A machine-learned model estimated all of the following values to approximate the stated functional; they are not calculations or measurements. Some random noise has been added.

Here the cumulative binding energy for the Ga3BeV complex in diamond cubic Si (Fd-3m) (remark: all defects neutral) is given by ML-predicted HSE06 as 5.2 eV.
Using ML-predicted r²SCAN, we find that the relaxed work of separation (impurity left on the energetically preferred surface) for the Ni(001)-on-B-type pentoxide-type Nb2O5(110) interface carrying 0.42 ML of H (remark: not checked against measurements) is about 0.99 J/m^2.
The predicted interface segregation energy (referenced to the dopant inside the semiconductor, negative if the best interface site attracts it) for an interstitial Zr atom in the interfacial region of a-Al0.6Nd0.4O1.5/Si(001) (remark: an idealized interface; a learned potential made the glass), using ML-predicted r²SCAN, is -0.3 eV.
ML-predicted r²SCAN puts the bulk-to-interface transfer energy (dopant energy at the best interface site minus that in the semiconductor) for an extra Nb atom between lattice sites where PtSn4 (relaxed from COD 1522862) meets Si(110) (remark: an idealized interface) at about -1.4 eV.
The ML-predicted r²SCAN value of the segregation energy for an interstitial Li atom at the interface that Si(001) forms with Y5Ge3 (Mn5Si3 type) (remark: an idealized interface) is 0.2 eV.
The ML-predicted HSE06 prediction for the complex binding energy (neutral pair from neutral constituents, isolated defects minus complex) of interstitial Au next to interstitial Cl in diamond cubic Si (Fd-3m) is 1.0 eV.
At the ML-predicted HSE06 level, the binding energy (positive if they attract) (between neutral defects) for Nb_Be-Cu_Be in wurtzite BeO is about 6.81 eV.
The ML-predicted r²SCAN number for the minimum segregation energy (interface minus semiconductor interior, at the most favourable site) of interstitial Ti at the junction of Ta3Sn (relaxed from COD 4123983) and Si(110) (remark: an idealized interface) is about -2.5 eV.
Turning to a vacancy with one Al and one Sb on neighbouring lattice sites in diamond cubic elemental silicon, the ML-predicted HSE06 total binding energy (energy released on assembling the neutral cluster from isolated neutral defects) amounts to 3.1 eV.
